Estimated by a model fitted to DFT

Within ML-predicted r²SCAN+rVV10, Pm-3m TmTl(110) on F-43m ZnS(110) (remark: this method failed a lab check: work of separation) is found to have a work of separation of 1.61 J/m². Within ML-predicted r²SCAN+rVV10, a cubic ZnSe(111)A/hexagonal SrAgP(10-10) junction is found to have a work of separation of 0.66 J/m². Within ML-predicted r²SCAN+rVV10, a cubic MgAl2O4(110)/rhombohedral RbDyO2(10-11) junction is found to have a work of separation of 1.41 J/m². a cubic BeTe(110)/cubic La2O3(110) junction was studied in ML-predicted r²SCAN+rVV10, where its work of separation equals 1.73 J/m². Within ML-predicted r²SCAN+rVV10, a rhombohedral BaGeF6(10-10)/triclinic HfZrO4(001) [baddeleyite (001)] junction is found to have a work of separation of 0.69 J/m². Within ML-predicted r²SCAN+rVV10, a cubic BaS(100)/tetragonal BaHI(001) junction is found to have a work of separation of 0.33 J/m². a cubic Si(100)/tetragonal SrO2(001) junction was studied in ML-predicted r²SCAN+rVV10, where its work of separation equals 2.86 J/m². P63/mmc Ta2AlC(0001) on P4/mcc NbTe4(111) was studied in ML-predicted r²SCAN+rVV10, where its work of separation equals 3.03 J/m². Within ML-predicted r²SCAN+rVV10, Rh(111) on PbF2(111) (fluorite structure) (remark: this method failed a lab check: a work of adhesion's change between two substrates) is found to have a work of separation of 0.92 J/m². a tetragonal Pt2Si(100)/tetragonal YSi2(001) junction was studied in ML-predicted r²SCAN+rVV10, where its work of separation equals 2.91 J/m². Within ML-predicted r²SCAN+rVV10, Pm-3m LiTl(111) on P21/c MoO2(010) is found to have a work of separation of 1.36 J/m². a hexagonal Ti2AlC(0001)/cubic ScSe(100) junction was studied in ML-predicted r²SCAN+rVV10, where its work of separation equals 2.51 J/m².